compound & theory & rigid work of separation [J m-2] \\
\hline
monolayer GeS on 1T-TaS2 & ML-r2SCAN+rVV10 & 0.33 \\